Estimated by a model fitted to DFT

* Pnma NiGe(101) on P63mc InN(10-10): surrogate r2SCAN+rVV10 (remark: this method failed a lab check: work of separation) work of separation 1.98 J/m²
* MnBi (10-10)/PdCu3 (110): surrogate r2SCAN+rVV10 work of separation 2 J/m²
* SrPd5 (11-21)/LiPb (11-20): surrogate r2SCAN+rVV10 work of separation 2.09 J/m²
* Fe4N (111)/Rh (111): surrogate r2SCAN+rVV10 work of separation 5.77 J/m²